amorphous hafnium oxide with a Bi3Ni overlayer, with 2 O/nm² at the interface by ML-DFT-r2SCAN (remark: a learned potential made the glass) → rigid work of separation 1.14 J/m2
barium tin tetrafluoride in R-3m by ML-DD-r2SCANH with spin-orbit coupling → estimated bandgap energy 6.16 eV
ordered Zr2Sn0.125Si0.875 in I422 by ML-r2SCAN, quasi-harmonic to first order → mean linear thermal expansion coefficient at 300 K from r2SCAN 7.6 10⁻⁶/K
Lu2Al3AgSb4Pt4 in I4/mmm, (001) surface by ML-DFT-r2SCAN → work function 4.24 eV
Mg in Cu at 700 K by ML-DFT-r2SCAN → grain boundary segregation free energy -0.45 eV
Re7CuGa8 in R3 by ML-DFT-r2SCAN → bulk modulus K 200 GPa
K2SbAsS4 in Pc, (210) surface by ML-DFT-r2SCAN → surface energy per unit area 0.20 J/m2
cubic cesium europium trichloride by ML-DFT-HSE06 → high-frequency relative permittivity 2.65
LaIrGe in I41md by ML-PBEsol+SOC → electrical resistivity at 300 K 111 uOhm cm
AlP/Al0.5625Ga0.4375P on InP(001) by ML-HSE06+SOC (remark: this method failed a lab check) → conduction band step from AlP to Al0.5625Ga0.4375P 0.11 eV
a-Te0.57Y0.4La0.03O0.89N0.6 by ML-DFT-r2SCAN (remark: a learned potential made the glass) → per-atom formation energy -1.68 eV atom⁻¹
bilayer NaInI4O12 by ML-r2SCAN+rVV10 (remark: this method failed a lab check) → work of separation W_sep 0.756 J/m2